The following values are all machine-learning estimates of the named functional's results, rather than calculations or measurements. Some random noise has been added.

The short answer is that the ML-predicted HSE06 pair binding energy for Cr on the Zn sublattice immediately neighbouring the Ti_i defect in ZnO (P63mc) (remark: all defects neutral) is about 1.06 eV.
Checked the ML-predicted HSE06 defect-pair binding energy (all species neutral, positive for attraction) for a defect pair in Ga2O3 (C2/m) with a single Li interstitial next to a single Au atom replacing Ga and got about 2.8 eV.
Turning to Ta at an interstitial site with Hf substituting for B as its nearest neighbour in BN (F-43m) (remark: all defects neutral), the ML-predicted HSE06 defect-pair binding energy amounts to -0.1 eV.
Next is the first-neighbour pair formed by Si substituting for O and Ni substituting for La in La2O3 (P-3m1), where ML-predicted HSE06 puts the defect-pair binding energy (all species neutral, positive for attraction) at 3.30 eV.
At the ML-predicted HSE06 level, the binding energy (separated minus paired, all defects neutral) for one Zn atom adsorbed on the sheet and one Fe atom adsorbed on the sheet on neighbouring sites in monolayer MoSe2 is 1.3 eV.
For one Ag atom in an interstitial position directly beside the Sc interstitial in GaP, we find the ML-predicted HSE06 neutral-state binding energy to be about 0.6 eV.
Within ML-predicted HSE06, the pair dissociation energy (energy needed to split the neutral pair into isolated neutral defects) for a single Pt interstitial and the Mo_Cd substitutional defect side by side in CdTe comes to about 1.11 eV.
The ML-predicted HSE06 result for the binding energy (drop in energy from two distant neutral defects to one neutral pair) of Zr occupying one Zn site next to an empty O lattice site in wurtzite ZnO is -0.2 eV.
